At the ML-r2SCAN+rVV10 level, amorphous Ga20Te48Se32 (remark: a learned potential made the glass) shows an E of 22.3 GPa. At the ML-DFT-r2SCAN level, LiYW₂O₈ [#160] shows an electron effective mass m* of 3.6 mₑ. At the ML model of the study of a defect (r2SCAN+rVV10, against HSE06's band edges, with one trapped carrier's self-interaction removed) level, zinc replacing lanthanum (Zn_La) in La₂MgPtO₆ [#14] (remark: further charges may be stable) shows a defect formation energy E_f (EF at midgap, most favorable chemical potentials) of 1.18 eV. According to ML-r2SCAN+rVV10, the W-terminated W₂B(001) (CuAl2 structure)/Hf(0001) interface (remark: this method failed a lab check) has a work of separation of 5.00 J m-2. At the ML-r2SCAN+U level, Lu₇MgW₄O₂₄ [#1] (remark: without LO-TO splitting) shows a highest-frequency Γ mode without LO–TO splitting of 881 cm^-1. At the ML-DFT-r2SCAN level, CoPtSn₄ [#166] shows an E_f of -0.20 eV per atom. According to ML-r2SCAN+rVV10, a film of As₂Se₃(010) [P2₁/c] on CsS(101) [Immm] (remark: this method failed a lab check) has a work of separation of 0.26 J m-2. According to ML-DFT-r2SCAN, the (311̄) facet of Sr₂PtAs₂ [#12] has a work function Φ of 3.46 eV. At the ML-DFT-r2SCAN level, the (010) facet of La₂RhCu₂ [#63] shows a surface formation energy of 0.64 J m-2. At the ML-r2SCAN+rVV10 level, amorphous Hf50Sr50 oxynitride with 43% N (remark: a learned potential made the glass) shows a density of 6.82 g cm⁻³. At the ML-r2SCAN+rVV10 level, K3Rb2Li5O5 [P-6m2] shows a bulk modulus B of 42.7 GPa. According to ML-r2SCAN+U, Ni₆In₂O₉ [#148] has a shear modulus G of 85 GPa. At the ML-r2SCAN+rVV10 level, a-SnO₂-In₂O₃-Ga₂O₃-HfO₂ (molar ratio 67.5:20.4:7:5.1) (remark: a learned potential made the glass) shows a density of 6.71 g cm⁻³. According to ML-DFT-r2SCAN, Li₂TcO₃F₃ [#157] has an electronic contribution to the dielectric constant from r2SCAN of 2.82. At the ML-DFT-HSE06 level, Mg on In's site in In7AlP8 [F-43m] (remark: further charges may be stable) shows a (−1/0) thermodynamic transition level above the valence band edge of 0.05 eV. At the ML model of a dielectric-dependent hybrid+SOC level, the Ag₀.₅K₀.₅TaO₃/Y₀.₅La₀.₅ScO₃ heterojunction on a (001) LaInO₃ substrate (remark: this method failed a lab check) shows an Ec(La₀.₅Y₀.₅ScO₃) - Ec(K₀.₅Ag₀.₅TaO₃) of 2.37 eV. At the ML-DFT-r2SCAN level, the (111) facet of CuGe₁₂Si₁₆Sb₃ [#1] shows a surface formation energy of 1.07 J m-2. At the ML-DFT-r2SCAN level, Pd₄Cu₅Zn [#160] shows a Drude plasma frequency of 5.81 eV. At the ML-r2SCAN+rVV10 level, single-layer InSe on a RhTe₂ electrode shows a rigid work of separation of 0.29 J m-2. According to ML-DFT-r2SCAN, SrMgZnIn2 [I4mm] has an E_f of -0.36 eV per atom. At the ML-r2SCAN with HSE06 band edges level, a ZrRu/CdZnTe₂(001) Schottky contact (remark: this method failed a lab check) shows a Schottky barrier to the conduction band of 0.67 eV. At the ML-DFT-r2SCAN level, GeZnS₂ [#8] shows a mh* of 0.59 mₑ. At the ML-r2SCAN+rVV10 level, a film of FeGa₃(001) [P4₂/mnm] on Cu₂ZnSnS₄(100) [I4̄] (remark: this method failed a lab check) shows a work of separation of 1.87 J m-2. According to ML-r2SCAN+rVV10 with HSE06 band edges, Pt3Sn(111) on CaTiO3(100) (orthorhombic perovskite structure) has a Schottky barrier to the conduction band of 0.54 eV. According to ML-DFT-HSE06, zirconium replacing selenium (Zr_Se) in BiAl₂Se₄ [#126] (remark: further charges may be stable) has a (0/+1) thermodynamic transition level above the valence band edge of 1.62 eV. At the ML-DFT-r2SCAN level, the interchange of one Ni atom and one Si atom in SrNi₂Si₂ [#139] (charge: 0) shows a formation energy of a pair of neighbouring anti-site defects of 1.78 eV. According to ML-RPBE, the (0001) surface of ReV2 [P63/mmc] has a RPBE ΔE_ads(*O) of -2.04 eV. According to ML-r2SCAN+rVV10 with HSE06 band edges, a HfN(100) [Fm3̄m] contact on SrSe(100) [Fm3̄m] (remark: this method failed a lab check) has a Schottky barrier to the conduction band of 0.03 eV. According to ML-DFT-r2SCAN, the (121) facet of Zr₅OsPbN₅O₅ [#59] has a work function Φ of 4.05 eV. According to ML-DFT-r2SCAN, the (101) surface of Hf3ZrN4 [I41/amd] has a r²SCAN adsorption energy of N of -0.52 eV. According to ML-r2SCAN with HSE06 band edges, Er on Hf's site in HfSnO4 [Cmmm] (remark: further charges may be stable; 4f levels left out) has a (−1/0) thermodynamic transition level above the valence band edge of 0.67 eV. According to ML-HSE06+SOC, the Hg₀.₆₈₇₅Cd₀.₃₁₂₅S₀.₁₈₇₅Se₀.₈₁₂₅/Ga₀.₅₆₂₅Al₀.₄₃₇₅Sb heterojunction on a (001) GaSb substrate (remark: this method failed a lab check) has an Ev(Hg₀.₆₈₇₅Cd₀.₃₁₂₅S₀.₁₈₇₅Se₀.₈₁₂₅) - Ev(Al₀.₄₃₇₅Ga₀.₅₆₂₅Sb) of -0.73 eV.